ML-r2SCAN+rVV10 gives PdSnS2 [P21/m, no. 11] an E_form of -0.45 eV/atom.
ML-r²SCAN predicts that Ru3Mo on amorphous Al2O3 with 4.5 O/nm² between them (remark: a learned potential made the glass) has a work of adhesion W_ad for rigid separation of 1.90 J/m^2.
ML-r²SCAN predicts that InRbSe2 [I-42d, no. 122] (temperature: 300) has an isotope-pure κ_ph at T = 300 K, averaged over directions (BTE, r2SCAN) of 0.50 W m-1 K-1.
ML-r2SCAN+rVV10 predicts that Pb(111) bonded to YPO4(100) (remark: this method failed a lab check) has a work of separation of 0.43 J/m^2.
ML-r2SCAN+rVV10 gives Ba2PdF6(100) (Cmce) covered by YPt2(100) (Fd-3m) (remark: this method failed a lab check) a work of separation of 2.42 J/m^2.
an ML model of a dielectric-dependent hybrid+SOC gives BaTi0.75Ge0.25O3/NaSbO3 on SrTiO3(001) (remark: this method failed a lab check) a conduction band offset ΔE_c (positive if lower in BaTi0.75Ge0.25O3) of -1.02 eV.
ML-HSE predicts that CH3Cl3Sn [Pnma, no. 62] has a predicted band gap of 4.97 eV.
ML-r2SCAN+U gives the Li_Ni + Ni_Li antisite pair in Ni3BiLi2O8 [R-3, no. 148] (charge: 0) a site-exchange energy for two neighboring atoms of 1.28 eV.
ML-r2SCAN+rVV10 with HSE06 band edges predicts that Fm-3m NaBr(100) on Pca21 ZrO2(100) has a valence band offset ΔE_v (positive if lower in ZrO2) of 0.83 eV.
ML-r²SCAN predicts that a neutral O vacancy in Y2Bi2O7 [Fd-3m] (O-rich) has a ΔE_f of 0.46 eV.
ML-r2SCAN with hybrid band edges gives the Zr0.9B0.1O1.95/monolayer MoTe2 interface (remark: a learned potential made the glass; this method failed a lab check) a conduction band offset ΔE_c (positive if lower in MoTe2) of 1.30 eV.
ML-r²SCAN predicts that Sn4GaAg3La2 [P-4m2, no. 115] has an intraband plasma frequency of 3.15 eV.
ML-r2SCAN+rVV10 gives SnSc2Te4 [R-3m, no. 166] a bulk modulus K of 31.8 GPa.
ML-r2SCAN+rVV10 with HSE06 band edges predicts that Zn(0001) on SrF2(111) (fluorite structure) has a Schottky barrier Φ_n of 3.39 eV.
ML-GGA-PBEsol predicts that GaTi2N3 [I4/mmm] has an electrical resistivity at 300 K of 29.2 uOhm cm.
ML-HSE06+SOC predicts that the GaP0.875As0.125/AlP0.4375As0.5625 interface (substrate: InP(001)) (remark: this method failed a lab check) has a valence band offset ΔE_v (positive if lower in AlAs0.5625P0.4375) of 0.48 eV.